Approximate values from a learned model for known or invented materials (not simulated directly).

[ML-HSE] ZnBeTe2 (P-4m2, No. 115): refractive index = 2.67
[ML-r²SCAN] Mg4AuSn8 (Pmm2, No. 25): lowest principal unscreened plasma frequency = 4.22 eV